According to ML-HSE06, BaSrS2O6 (space group #81) has a high-frequency relative permittivity of 2.76.

At the ML-PBE0 level, Cs2Tm2W2SiO12 (space group #19) shows a high-frequency relative permittivity of 3.06.

According to ML-HSE06, Ra2In2O5 (space group #55) has a high-frequency relative permittivity of 4.16.

At the ML-r2SCAN and r2SCAN+rVV10 level, K2MgI4 (space group Pmma) shows a high-frequency relative permittivity of 3.09.

According to ML-r2SCAN, ordered Ga1.75Al0.25O3 (space group #148) has a high-frequency relative permittivity of 3.81.

At the ML-r2SCAN level, H29C14S3Br3N28 (space group P-1) shows a high-frequency relative permittivity of 2.87.

According to ML-r2SCAN, NaBa2TcN4 (space group #59) has a r2SCAN electronic dielectric constant of 5.16.

At the ML-r2SCAN+U and HSE06 level, GaCrS2 (space group #194) shows a high-frequency relative permittivity of 10.0.

At the ML-r2SCAN level, Aurivillius-phase CaBi2Ta2O9 (space group #36) shows a r2SCAN electronic dielectric constant of 5.06.

At the ML-HSE06, on the structure from r2SCAN+U level, Nb2V7Zn6N9O12 (space group #165) shows a high-frequency dielectric constant (HSE06) of 7.85.

At the ML-r2SCAN and r2SCAN+rVV10 level, Zr3SeCl7 (space group #4) shows a high-frequency relative permittivity of 5.22.

According to ML-HSE06, Tb(SeO3)Cl (space group #11) has a high-frequency relative permittivity of 2.96.